Rough figures, taken from calculations and perturbed at random

compound; system; method; remark; association energy for Ca_{Hf}× + Hᵢ• ⇌ (Ca_{Hf}-Hᵢ)• (positive if bound) [eV]
baddeleyite-type hafnium(IV) oxide; complex of calcium on the hafnium site and hydrogen at an interstitial site; approximate HSE06; "the host may rearrange around Ca_Hf–H_i(+1); the host may rearrange around Ca_Hf(0)"; 0.37